Surrogate-model predictions

At the surrogate r²SCAN+rVV10 level, cubic Pd<sub>3</sub>Sn (100) on hexagonal WSe<sub>2</sub> (0001) (remark: this method failed a lab check: work of separation) shows a work of separation of 1.3 J/m².
At the surrogate r²SCAN+rVV10 level, cubic GaAs (100) on tetragonal BaHfN<sub>2</sub> (001) shows a work of separation of 1.3 J/m².
According to surrogate r²SCAN+rVV10, cubic LuS (100) on cubic CoGa (110) has a work of separation of 2.1 J/m².
According to surrogate r²SCAN+rVV10, cubic CuS<sub>2</sub> (110) on tetragonal TaP (101) has a work of separation of 3.4 J/m².
At the surrogate r²SCAN+rVV10 level, Ca(111) on HfSiO4(101) (zircon structure) (remark: this method failed a lab check: a work of adhesion's change between two substrates) shows a work of separation of 1.6 J/m².
At the surrogate r²SCAN+rVV10 level, hexagonal YGa<sub>2</sub> (10-11) on hexagonal MnAs (10-10) shows a work of separation of 1.6 J/m².
At the surrogate r²SCAN+rVV10 level, Fd-3m YRh2(100) on I4/mmm Ba2PbO4(001) (remark: this method failed a lab check: work of separation) shows a work of separation of 1.7 J/m².
At the surrogate r²SCAN+rVV10 level, TiSi<sub>2</sub> (010) [Cmcm] on cubic BaMoO<sub>3</sub> (100) shows a work of separation of 2.9 J/m².